Output of a DFT surrogate for possibly hypothetical materials (not first-principles results):

compound	symmetry	theory	hydrostatic bulk modulus [GPa]
La<sub>2</sub>GeSe<sub>4</sub>	Fd-3m	ML-r²SCAN+rVV10	47
Co<sub>2</sub>NP	P2<sub>1</sub>/m	ML-r²SCAN	220
Y<sub>2</sub>InS<sub>4</sub>	Fd-3m	ML-r²SCAN+rVV10	64
Y<sub>28</sub>In<sub>12</sub>Ga<sub>7</sub>CuAu<sub>14</sub>	I-4	ML-r²SCAN	75
Ba<sub>2</sub>CdS<sub>3</sub>	Pnma	ML-r²SCAN+rVV10	46
BiCa<sub>2</sub>O<sub>2</sub>(PO<sub>4</sub>)	Pmmn	ML-r²SCAN	77
Ti<sub>2</sub>Cd<sub>6</sub>Ir<sub>10</sub>O<sub>33</sub>	Pmn2<sub>1</sub>	ML-r²SCAN	184
Y<sub>3</sub>Nb<sub>2</sub>Al<sub>6</sub>Zn<sub>7</sub>Ni<sub>2</sub>	Cmmm	ML-r²SCAN	108
U<sub>3</sub>Ag<sub>2</sub>Zn<sub>4</sub>	P-3m1	ML-r²SCAN	84
Li<sub>2</sub>ZrGe<sub>2</sub>O<sub>7</sub>	C2/c	ML-r²SCAN	86
Cr<sub>4</sub>Mo<sub>6</sub>Pb<sub>4</sub>Au<sub>6</sub>O<sub>35</sub>	P3m1	ML-r²SCAN+U	73
RuZnIn<sub>2</sub>	P6/mmm	ML-r²SCAN	106